Machine-learning estimates, not calculations

crystal  space group  system  method  migration barrier [eV]
SiC  F-43m  W migration by the interstitial mechanism, 3C, charge +3  surrogate HSE06 hybrid DFT  2.4